# Predictions of a model fitted to DFT (not first-principles results)

* (210)-oriented Fe₂Al₁₀Mg₂Hf₂Ac surface in C2, No. 5: ML-r2SCAN meta-GGA electron work function 3.9 eV